Rough figures, taken from calculations and perturbed at random.

Note on substitutional Al on Ge or Si sites at the Si0.75Ge0.25/Si(110) interface (1.19×10¹⁴ per cm²) (remark: the alloy is an ordered stand-in): partition energy (inside Si0.75Ge0.25 less inside Si) with approximate hybrid DFT (HSE06) is about -0.1 eV.
Approximate DFT (r2SCAN) | substitutional Mn on the Al, Ga or In site at the In0.5Al0.5As/In0.5Ga0.5As(001) heterointerface (1.44×10¹⁴ per cm²) | partition energy (inside In0.5Al0.5As less inside In0.5Ga0.5As) | about 0.10 eV
For the partition energy (inside In0.25Ga0.75As less inside GaAs) for Fe substituting for Ga or In at the In0.25Ga0.75As/GaAs(001) interface (1.56×10¹⁴ per cm²), the approximate DFT (r2SCAN) value is about -0.08 eV.
When Tl substituting for Ge or Si at the interface of Ge grown on Si0.25Ge0.75(001) (1.59×10¹⁴ per cm²) (remark: the alloy is an ordered stand-in) is treated with approximate hybrid DFT (HSE06), the partition energy (inside Ge less inside Si0.25Ge0.75) is about -0.07 eV.
Approximate DFT (r2SCAN) predicts the partition energy (inside In0.5Al0.5As less inside InP) for interstitial Cu at the In0.5Al0.5As/InP(001) interface (1.43×10¹⁴ per cm²) to be about 0.06 eV.
If approximate DFT (r2SCAN) is used for Li as an interstitial at the interface of Ge on Si0.25Ge0.75(001) (1.59×10¹⁴ per cm²) (remark: the alloy is an ordered stand-in), the resulting partition energy (inside Ge less inside Si0.25Ge0.75) is -0.02 eV.
In the case of Si substituting for Al or Ga at the Al0.25Ga0.75As/GaAs(001) interface (1.56×10¹⁴ per cm²), the partition energy (inside Al0.25Ga0.75As less inside GaAs) from approximate DFT (r2SCAN) is about 0.01 eV.
The short answer is that the approximate hybrid DFT (HSE06) partition energy (inside Si0.5Ge0.5 less inside Si) for substitutional Sb on Ge or Si sites at the Si0.5Ge0.5/Si(001) interface (1.69×10¹⁴ per cm²) (remark: the alloy is an ordered stand-in) is 0.1 eV.
This section concerns Ge in place of Ga or In at the interface of In0.5Ga0.5As on InP(001) (1.43×10¹⁴ per cm²), whose partition energy (inside In0.5Ga0.5As less inside InP) in approximate DFT (r2SCAN) is about -0.31 eV.
With exchange and correlation described by approximate DFT (r2SCAN), the partition energy (inside Al0.5Ga0.5As less inside GaAs) for P in place of As at the interface of Al0.5Ga0.5As on GaAs(001) (1.56×10¹⁴ per cm²) is about -0.17 eV.
The table lists the approximate hybrid DFT (HSE06) partition energy (inside Si less inside Si0.75Ge0.25) for Br in an interfacial interstitial site of the Si-on-Si0.75Ge0.25(001) heterostructure (1.66×10¹⁴ per cm²) (remark: the alloy is an ordered stand-in) as 0.0 eV.
The approximate hybrid DFT (HSE06) partition energy (inside Ge less inside Si) for In in place of Ge or Si at the interface of Ge on Si(111) (1.95×10¹⁴ per cm²) is about -0.53 eV.
If you need the partition energy (inside Al0.25Ga0.75N less inside GaN) for Fe substituting for Al or Ga at the Al0.25Ga0.75N/GaN(0001) interface (2.85×10¹⁴ per cm²), approximate hybrid DFT (HSE06) gives 0.1 eV.
